Estimated by a model fitted to DFT

According to ML-estimated r2SCAN+rVV10, TiN(100)/Ni2In3(01-11) has a work of separation of 1.8 J/m^2.
According to ML-estimated r2SCAN+rVV10, Fe(110)/Ag5SbS4(110) (remark: this method failed a lab check: work of separation) has a work of separation of 2.36 J/m^2.
At the ML-estimated r2SCAN+rVV10 level, P42/mnm IrO2(110) on P63/mmc Sm(0001) shows a work of separation of 5.42 J/m^2.
At the ML-estimated r2SCAN+rVV10 level, V8N(100)/monoclinic Al2O3(100) (remark: this method failed a lab check: work of separation) shows a work of separation of 1.52 J/m^2.
At the ML-estimated r2SCAN+rVV10 level, PrPt2(100)/hexagonal MoS2(0001) (remark: this method failed a lab check: work of separation) shows a work of separation of 1.12 J/m^2.
At the ML-estimated r2SCAN+rVV10 level, Cs(110)/tetragonal PbTiO3(210) (remark: this method failed a lab check: work of separation) shows a work of separation of 1.16 J/m^2.
At the ML-estimated r2SCAN+rVV10 level, Sn(110)/InSe(0001) [P63/mmc] (remark: this method failed a lab check: work of separation) shows a work of separation of 0.28 J/m^2.
At the ML-estimated r2SCAN+rVV10 level, Al(111)/CaCO3(10−14) (calcite structure) (remark: this method failed a lab check: a work of adhesion's change between two substrates) shows a work of separation of 0.58 J/m^2.
At the ML-estimated r2SCAN+rVV10 level, Ti2GaN(0001)/Cr2AlC(0001) shows a work of separation of 5.75 J/m^2.
According to ML-estimated r2SCAN+rVV10, Fm-3m Cu(100) on Cmmm Ta5B6(010) has a work of separation of 4.76 J/m^2.
At the ML-estimated r2SCAN+rVV10 level, I4/mcm Ta2Ni(110) on I4/mcm Ta2B(001) shows a work of separation of 5.3 J/m^2.
At the ML-estimated r2SCAN+rVV10 level, Fd-3m LaPt2(110) on P63/mmc Ti2InN(0001) shows a work of separation of 4.08 J/m^2.